Values estimated by a neural network for known or invented materials (not calculations).

[ML-r2SCAN meta-GGA] Sr2Pt6CaCu in No. 166: formation energy = -0.74 eV/atom